# ML estimates

Calculations on Fe2O3 (0001) on a MoO3 (100) substrate with ML-r2SCAN+rVV10 with HSE06 band edges yield a VBO (Fe2O3 relative to MoO3) of 2.1 eV. Calculations on I4/mmm Ba4As2O(001) on Fm-3m RbBr(100) with ML-r2SCAN+rVV10 with HSE06 band edges yield a VBO (Ba4As2O relative to RbBr) of 3.4 eV. Calculations on SnO2 (100) on a RbHoS2 (0001) substrate with ML-r2SCAN+rVV10 with HSE06 band edges (remark: 4f levels left out) yield a VBO (SnO2 relative to RbHoS2) of -3.0 eV. Calculations on P63mc AlN(10-10) on C2/m As2Te3(001) with ML-r2SCAN+rVV10 with HSE06 band edges yield a VBO (AlN relative to As2Te3) of -1.9 eV. With ML-r2SCAN+rVV10 with HSE06 band edges, we obtain for BaHfN2 (001) on a Cu2MgSiSe4 (010) substrate a VBO (BaHfN2 relative to Cu2MgSiSe4) of 1.5 eV. Calculations on monoclinic ZrO2 (11-1) on a Cu2ZnSnS4 (001) substrate with ML-r2SCAN+rVV10 with HSE06 band edges yield a VBO (ZrO2 relative to Cu2ZnSnS4) of -2.9 eV. Calculations on Fd-3m Si(111) on Ia-3 Y2O3(110) with ML-r2SCAN+rVV10 with HSE06 band edges yield a VBO (Si relative to Y2O3) of 3.5 eV. With ML-r2SCAN+rVV10 with HSE06 band edges, we obtain for trigonal Si3N4 (10-10) on a cubic CuI (100) substrate, coincidence cell 2 a VBO (Si3N4 relative to CuI) of -1.7 eV.